Neural-network predictions for possibly hypothetical materials (not first-principles results).

Formula	Space group	Method	Energy at which direct absorption first reaches 1 per micrometre [eV]
Cd3YSb3	#155	ML-r2SCAN+rVV10 shifted to the HSE06 gap	1.03
V9Co7Ni14AsO48	#2	ML-r2SCAN+U shifted to the HSE06 gap	1.95
Ba2Bi2Se5	#164	ML-r2SCAN+rVV10 shifted to the HSE06 gap	1.59
Rb4SrZn3F12	#229	ML-r2SCAN shifted to the HSE06 gap	8.14
Lu2CaSe4	#227	ML-r2SCAN+rVV10 shifted to the HSE06 gap	3.40
CaSm2Ga2O7	#9	ML-r2SCAN shifted to the HSE06 gap	5.63
NaAlBr4 (sodium tetrabromoaluminate)	#52	ML-r2SCAN+rVV10 shifted to the HSE06 gap	5.66
Cs15Ag3Sb2P4	#31	ML-r2SCAN+rVV10 shifted to the HSE06 gap	1.51
K2PdCl2F8	#14	ML-r2SCAN shifted to the HSE06 gap	3.77
LiBaRhO3	#12	ML-r2SCAN shifted to the HSE06 gap	2.75
BaCdMo2O8	#164	ML-r2SCAN shifted to the HSE06 gap	5.77
Ca3TeS2	#164	ML-r2SCAN+rVV10 shifted to the HSE06 gap	3.20
ZrOTeCl6	#14	ML-r2SCAN+rVV10 shifted to the HSE06 gap	4.42
Cs2SiTe2S	C2/m	ML-r2SCAN+rVV10 shifted to the HSE06 gap	3.10
VTePWO10	I41/amd	ML-r2SCAN+U shifted to the HSE06 gap	3.40
Fr2Sc2AlCu4PS12	#82	ML-r2SCAN+rVV10 shifted to the HSE06 gap	3.06
Ba2ZnSe2F2	P-4m2	ML-r2SCAN shifted to the HSE06 gap	2.99
O10F10Br8N2Ge	#2	ML-r2SCAN+rVV10 shifted to the HSE06 gap	3.37
Na3Zr(HF2)F6	C2/c	ML-r2SCAN shifted to the HSE06 gap	8.82
BaCrCl4	C2/m	ML-r2SCAN+U+rVV10 shifted to the HSE06 gap	4.16
Ba11SnTe2S11	#81	ML-r2SCAN+rVV10 shifted to the HSE06 gap	2.64
PaBr4F	#87	ML-r2SCAN+rVV10 shifted to the HSE06 gap	3.40
ZnSb2Se2S2	#4	ML-r2SCAN+rVV10 shifted to the HSE06 gap	2.08
Mg3CdF8	P21	ML-r2SCAN+U shifted to the HSE06 gap	7.64
Li3OCl	Pm-3m	ML-r2SCAN shifted to the HSE06 gap	6.43
K2NbO3F	#107	ML-r2SCAN shifted to the HSE06 gap	4.22
Ca3ZnSN2	#123	ML-r2SCAN shifted to the HSE06 gap	2.51
NaSrGaF6	#149	ML-r2SCAN shifted to the HSE06 gap with spin–orbit coupling	8.47
OsPb3SBrClO6	#44	ML-r2SCAN+rVV10 shifted to the HSE06 gap	2.39
Cd3B10H36	#83	ML-r2SCAN+rVV10 shifted to the HSE06 gap	6.45
Ba3TiSb2(PO4)6	R3	ML-r2SCAN+U shifted to the HSE06 gap	4.00
Cs2TlLiBr6	#2	ML-r2SCAN+U+rVV10 shifted to the HSE06 gap	2.20